Every entry in this file is a machine-learned estimate of what the listed functional would return, not a calculated or measured result. Some random noise has been added.

When a pair of adjacent defects in monolayer WSe2 comprising a single Br atom replacing Se and an adsorbed Co atom is treated with ML-predicted HSE06, the defect binding energy (pair and separate parts all uncharged, positive means bound) is 1.82 eV.
The ML-predicted HSE06 value of the neutral-state binding energy for the Te_O substitutional defect adjacent to substitutional Ca on the In site in bixbyite In2O3 is 1.43 eV.
The table lists the ML-predicted HSE06 defect binding energy (pair and separate parts all uncharged, positive means bound) for the first-neighbour pair formed by the F_Se substitutional defect and the F_Se substitutional defect in monolayer WSe2 as about 1.1 eV.
The neutral-state binding energy that ML-predicted HSE06 assigns to a complex of a single H atom replacing S and F occupying one S site at nearest-neighbour separation in zinc-blende ZnS is 2.0 eV.
[ML-predicted HSE06] The binding energy (drop in energy from two distant neutral defects to one neutral pair) for the nearest-neighbour pair of the Sc-on-Ca substitution and substitutional O on the F site in CaF2 (Fm-3m) is 5.7 eV.
In ML-predicted HSE06, the pair binding energy (neutral charge states, negative if unbound) associated with C occupying one Al site directly beside the O monovacancy in rhombohedral LaAlO3 is 1.4 eV.
The short answer is that the ML-predicted HSE06 neutral-pair binding energy (positive when the pair is more stable than its separate neutral parts) for the nearest-neighbour configuration of the Zn monovacancy and Mo substituting for Zn in ZnSe is about 2.88 eV.
This section concerns a single Se vacancy and one Zr atom in place of a host W atom side by side in bulk 2H-WSe2, whose binding energy (separated minus paired, all defects neutral) in ML-predicted HSE06 is about 0.5 eV.
Our ML-predicted HSE06 estimate of the defect binding energy (pair and separate parts all uncharged, positive means bound) for a complex of Cl at an interstitial site and interstitial H at nearest-neighbour separation in bixbyite Y2O3 is 4.44 eV.
Estimated neutral-pair binding energy for the Bi-on-O substitution directly beside the vanadium interstitial in ZrSiO4 (I41/amd) (ML-predicted HSE06): about 3.55 eV.
The defect-pair binding energy (all species neutral, positive for attraction) obtained with ML-predicted HSE06 for cubic BN containing a vacant N site and one Hf atom in place of a host B atom as nearest neighbours is 3.7 eV.
In the case of hafnon, HfSiO4 with the Sr-on-Hf substitution sitting right next to Ni on the Hf sublattice, the binding energy (energy released when two neutral defects form a neutral pair) from ML-predicted HSE06 is 0.3 eV.
[ML-predicted HSE06] The pairing energy (isolated neutral defects minus neutral pair, positive if bound) for the nearest-neighbour pair of the Cr_i defect and C on the Al sublattice in Al2O3 (R-3c) is about 4.1 eV.
For the neutral-pair binding energy for one Cu atom adsorbed on the sheet as a nearest neighbour of substitutional N on the S site in monolayer WS2, the ML-predicted HSE06 value is 2.64 eV.
Checked the ML-predicted HSE06 defect-defect binding energy for Na substituting for W and Cd occupying one W site side by side in bulk 2H-WS2 (remark: all defects neutral) and got 0.6 eV.
